Predictions of a model fitted to DFT:

Formula, Space group, System, Theory, Remark, Result
Ta2Ga3, C2/m, -, ML-r2SCAN, -, G 77 GPa
tetragonal lanthanum silver oxysulfide, P4/nmm, La(i), ML-r2SCAN with HSE06 band edges, further charges may be stable, transition level ε(+1/0) measured from the VBM 2.13 eV
monoclinic C17H16O4S2, C2/c, -, ML-r2SCAN, -, conduction-band effective mass 7.0 m_0
"P6422 TaSi2(0001) on Pnma AlO2H(100), fit 2", -, -, ML-r2SCAN+rVV10, this method failed a lab check, ideal work of separation 0.67 J/m²
CoAl(110)/Zr-terminated SrZrO3(010), -, -, ML-r2SCAN+rVV10, this method failed a lab check, ideal work of separation 1.37 J/m²
Pd4AgSe, P21/m, -, ML-optB86b-vdW, -, predicted band gap 0.00 eV
monoclinic GeSe2O5 (010) surface, P2_1/c, from the bulk band edges, ML-r2SCAN, -, ionization potential 8.06 eV
hexagonal Mg15Ga, P-6m2, -, ML-r2SCAN, -, bulk elastic modulus 41.7 GPa
junction between ZnTe0.375Se0.625 and In0.8125Al0.1875As0.25P0.75 on a (001) GaP substrate, -, -, ML-HSE06 + spin-orbit coupling, this method failed a lab check, valence band offset of the first layer with respect to the second layer 0.05 eV
a-(Al2O3)0.333(HfO2)0.519(Y2O3)0.148, -, -, ML-r2SCAN+rVV10, a learned potential made the glass, modulus of elasticity in tension 140 GPa
orthorhombic Ti2Ge3Si, C222_1, "neutral V(Ge), under germanium-rich conditions", ML-r2SCAN, -, defect formation energy 1.64 eV
amorphous Si97Al3 oxynitride with 9% N, -, -, an ML model of a learned potential, -, ρ_mass 2.30 g/cm3
Im-3m Cr(110) on P63/mmc MoS2(0001), -, -, ML-r2SCAN+rVV10 with HSE06 band edges, this method failed a lab check, n-SBH 0.67 eV
Ba3Ta on amorphous Al2O3, -, -, ML-r2SCAN, a learned potential made the glass, work of separation W_sep without relaxation 2.45 J/m²
a-Ga15As18Se67 (at.%), -, -, ML-HSE06, a learned potential made the glass, predicted Eg excluding tail states 1.99 eV
orthorhombic Sr2Bi2O7, Imma, Y(Sr), ML-r2SCAN with HSE06 band edges, further charges may be stable, transition level ε(0/−1) measured from the VBM 1.88 eV
monoclinic Mg3SbAs, P2, -, ML-r2SCAN+rVV10, without LO-TO splitting, highest-frequency Γ mode without LO–TO splitting 306 cm-1
Ge4PS3, Pm-3m, -, ML-r2SCAN+rVV10, -, plasma frequency 5.40 eV
LiBO2, P21/m, -, ML-r2SCAN, -, conduction-band effective mass 0.68 m_0
a-(MgO)0.73(SiO2)0.21(ZrO2)0.06, -, -, ML-r2SCAN+rVV10, a learned potential made the glass, mass density ρm 3.12 g/cm3
rhombohedral Lu2Bi3P5, R-3m, -, ML-r2SCAN+rVV10, -, E_f -0.62 eV/atom
monoclinic MgTa2Ir3Sb3, Cc, O(Sb), ML-HSE06, further charges may be stable, transition level ε(0/−1) measured from the VBM 0.44 eV
monoclinic Ba7Hf4Mn4CuO22, P2_1, -, ML-r2SCAN, -, hole effective mass 4.4 m_0
junction between Ga0.75In0.25Sb and In0.875Ga0.125As0.3125P0.6875 on a (001) InP substrate, -, -, ML-HSE06 + spin-orbit coupling, this method failed a lab check, conduction band offset of the second layer with respect to the first layer -0.52 eV
a-(SiO2)0.712(La2O3)0.13(HfO2)0.158, -, -, ML-r2SCAN, a learned potential made the glass, static relative permittivity 9.5
orthorhombic cadmium chromite, Pmmn, -, ML-r2SCAN+U and HSE06, -, optical dielectric constant 4.41
tetragonal BaPt2P2 (115) surface, P4/nmm, -, an ML model of the study of adsorption in HSE06 (starting from r2SCAN's structures), -, adsorption energy E_ads of CO calculated with the HSE06 hybrid functional -1.11 eV
PrCd(111)/rhombohedral LaAlO3(01-12), -, -, ML-r2SCAN+rVV10 with HSE06 band edges, this method failed a lab check; 4f levels left out, n-SBH 1.54 eV
monoclinic Tb(OH)2Cl, P2_1/m, -, ML-HSE06, -, optical dielectric constant 3.21
monoclinic NaLa3MoO7, Pm, -, ML-r2SCAN, -, predicted band gap 0.80 eV
hexagonal Re4OsC (10-11) surface, P-6m2, -, ML-r2SCAN, -, DFT-r2SCAN adsorption energy of atomic hydrogen -0.97 eV
"amorphous SiO2/HfO2 with a mixed-oxide dipole layer (50% Al, 50% Ta)", -, -, ML-r2SCAN, a learned potential made the glass; this method failed a lab check; the HfO2 is largely crystalline, Vth shift 0.065 V